Surrogate-model predictions

[estimated HSE06] monoclinic ZrO2, substitutional F on the O site and the In_Zr substitutional defect on neighbouring sites: binding energy associated with F_O(0) + In_Zr(-1) + e⁻ → F_O–In_Zr(-2) = 0.75 eV
[estimated HSE06] monoclinic HfO2, complex of F substituting for O and a Nb atom occupying a Hf site: Fermi-level-dependent binding energy at mid-gap = -0.31 eV
[estimated HSE06] wurtzite ZnO, N_O-Si_O complex: binding energy (positive if they attract) (N_O(0) + Si_O(+4) → N_O–Si_O(+4)) = 2.55 eV
[ML-predicted HSE06] 4H-SiC, Al substituting for Si immediately neighbouring F at an interstitial site: binding energy (positive if they attract) (between neutral defects) = 2.75 eV
[surrogate HSE06] sapphire (Al2O3), Cl on O's site next to Ta on Al's site: binding energy (positive if they attract) (Cl_O(+1) + Ta_Al(-2) → Cl_O–Ta_Al(-1)) = 1.83 eV
[ML-estimated HSE06] HfZrO4 (Pc), single B atom replacing Zr with B at a site normally held by Zr as its nearest neighbour, an ordered alloy: binding energy (positive if they attract) (B_Zr(-1) + B_Zr(-1) → B_Zr–B_Zr(-2)) = 0.5 eV
[surrogate HSE06] β-Ga2O3, substitutional Se on the O site in the first coordination shell of C on the O sublattice: neutral complex dissociation energy = 0.83 eV
[surrogate HSE06] bulk 2H-MoS2, N_S-Zn_Mo complex: reaction energy gain for N_S(0) + Zn_Mo(-1) → N_S–Zn_Mo(-1) = 0.41 eV
[ML-HSE06] hexagonal GaN, Hf_Ga substitutional defect paired with one Na atom in an interstitial position at nearest-neighbour distance: binding energy (positive if they attract) (Hf_Ga(+1) + Na_i(+1) → Hf_Ga–Na_i(+2)) = -0.38 eV